Machine-learning estimates, not calculations

According to surrogate hybrid DFT (HSE06), S on Si's site next to interstitial vanadium (V, which isn't a vacancy) in 4H-SiC [P63mc] (remark: shallow levels aren't counted) has a transition level below conduction band (+4/+3) of 2.75 eV.